A machine-learned model estimated all of the following values to approximate the stated functional; they are not calculations or measurements. Some random noise has been added.

ML-estimated DFT-r2SCAN | the Ga-on-Si substitution placed at the Gd₃Si₅-on-Si (110) interface (remark: an idealized interface) | segregation energy (negative when the best interface site is more stable than a site inside the semiconductor) | -0.9 eV
Our ML-estimated DFT-r2SCAN estimate of the interfacial segregation energy (energy at the preferred interface site, taking the semiconductor interior as zero) for an extra Pd atom between lattice sites at the junction of TaCr₂ and Si (111) (remark: an idealized interface) is about -1.84 eV.
For the Zr interstitial at the interface that Si (111) forms with Mo (remark: an idealized interface), ML-estimated DFT-r2SCAN gives the best-site segregation energy as -2.6 eV.
At the ML-estimated DFT-r2SCAN level, the bulk-to-interface segregation energy for a single B atom replacing Si at the interface that SiGe (100) forms with Hf₂Si (remark: an idealized interface) is -0.9 eV.
This section concerns interstitial Ru in the interfacial region of La₀.₆Al₀.₄O₁.₅/Ge (100) (remark: an idealized interface; a learned potential made the glass), whose segregation energy (minimum dopant energy over interface sites minus its energy within the semiconductor) in ML-estimated DFT-r2SCAN is -0.5 eV.
Note that the ML-estimated DFT-r2SCAN dopant segregation energy for substitutional P on the Si site placed at the ZrGe-on-Si (100) interface (remark: an idealized interface) is -1.3 eV.
Next is Ti₅Si₃ on SiGe (100) with an interstitial Nb atom at the interface (remark: an idealized interface), where ML-estimated DFT-r2SCAN puts the minimum segregation energy (interface minus semiconductor interior, at the most favourable site) at about -2.37 eV.
